These calculated values have been blurred a little, so none is exact.

Modelling the tetragonal CaZnF4(001)/tetragonal Si3Ge(110) [diamond structure (100)] heterointerface with approximate r²SCAN+rVV10 with HSE06 band edges, one finds that the ΔEc (film relative to the substrate) is about 0.7 eV.
Property: lowest energy found at a separation of 4.64 Å relative to the nearest-neighbor pair (charge state +1); system: a vacancy on the O sublattice paired with Ca at the La position in rhombohedral perovskite LaAlO3; approximate r2SCAN value: about 0.27 eV.
According to approximate HSE06 with spin–orbit coupling, the ΔEc (second layer relative to the first layer) for CdS0.625Se0.375/ZnS0.3125Te0.6875 on InP(001) equals 0.89 eV.
Density functional theory with approximate r²SCAN+rVV10 with HSE06 band edges puts the n-type SBH for the hexagonal Sm(0001)/cubic GaSb(110) interface (remark: this method failed a lab check: a barrier's change between two metals on one substrate; 4f levels left out) at 0.34 eV.
We consider a vacancy of Hf next to interstitial H in HfO2 (Pca21) (remark: the host may rearrange around v_Hf–H_i(0); v_Hf(0) can rearrange into a lower defect; the host may rearrange around v_Hf(0); v_Hf can rearrange into a lower defect), for which the approximate HSE06 pairing energy (isolated defects minus complex) for neutral pair from neutral constituents is 5.6 eV.
In the approximate r2SCAN description of an interstitial Cu atom at the GaP-on-Si(001) interface (0.84×10¹⁴ cm⁻²), the segregation energy relative to bulk silicon is about 0.0 eV.
As for a vacancy on the Zn sublattice paired with Hf at the In position in InGaZnO4 (P2/m, ordered mixed crystal) (remark: the host may rearrange around Hf_In–v_Zn(+1)), the Ec − ε(+/-) with approximate HSE06 comes out at 2.28 eV.
In the approximate HSE06 description of As_i migration in rhombohedral LaAlO3 (q=-1) (remark: r2SCAN's barrier changed by -0.35 eV from the smaller supercell to the larger, so it may not be converged in the cell's size), the three-dimensional migration energy is about 0.90 eV.
Approximate HSE06 ΔEc (Si0.5Ge0.5 relative to Si) for the heterojunction formed by Si0.5Ge0.5 on (111)-oriented Si (remark: the alloy is an ordered stand-in): 0.05 eV.
In the case of Mn_Ga or Mn_In at the In0.5Ga0.5P/GaAs(001) interface (1.56×10¹⁴ cm⁻²), the ΔE_seg (In0.5Ga0.5P bulk → interface) from approximate r2SCAN is 0.0 eV.
The n-type SBH for Zr3In on ZnTe(110) (remark: this method failed its lab check), according to approximate r²SCAN with HSE06 band edges, is 0.96 eV.
The value we adopt for the approximate r2SCAN E(Si site, bulk Si0.5Ge0.5) − E(main interface site) of boron replacing germanium or silicon at the interface of Si0.5Ge0.5 grown on (001)-oriented germanium (1.55×10¹⁴ cm⁻²) (remark: the alloy is an ordered stand-in) is 0.11 eV.
